| Crystal | Functional | Remark | Result |
|---|---|---|---|
| Ca (111) coating on Si-terminated La2SiO5 (010) | ML-r²SCAN+rVV10 with HSE06 band edges | - | electron barrier height 1.08 eV |
| GaAs/In0.375Ga0.625P on InP(110) | ML-HSE06 + SOC | this method failed a lab check | VBO (GaAs relative to In0.375Ga0.625P) 0.36 eV |